Estimates, from a fitted model

For each compound: ML-estimated Debye temperature [K]; ML-estimated thermal conductivity κ [W/(cm K)]; ML-estimated highest phonon frequency [cm-1]; ML-estimated energy of formation [eV/atom]; ML-estimated melting point [K]
RuSi2 | 600 0.17 488 -0.50 1839
Nd0.18Ta0.82 | 201 0.12 192 0.07 2194
Pb1.92Sn0.08Rh | 178 0.12 170 -0.16 920
Fe0.7Cr0.3RhBi3 | 133 0.025 224 -0.06 827
ErRu2P2 | 367 0.21 458 -1.05 2104
ErSc4Al8 | 481 0.25 362 -0.54 1621
Ce4POs | 172 0.011 289 -0.70 1286
ZnAgAs | 230 0.016 197 -0.13 1017
Ni3.42Ir0.58 | 410 0.66 286 -0.01 1686
Sr3AlCN | 289 0.018 732 -0.49 1355
La3Ni1.79Sn7Rh0.1 [Cmmm, no. 65] | 248 0.14 205 -0.69 1340
La6Se11 | 254 0.014 207 -2.03 1912
Cd5Au3O9F | 257 0.021 636 -0.90 1219
GdZn0.89Ga0.11 | 233 0.11 156 -0.42 1222
Tl6BiSe6 | 115 0.0030 186 -0.32 727
Sr8Ga6.37Si39.63 | 425 0.10 427 -0.21 1148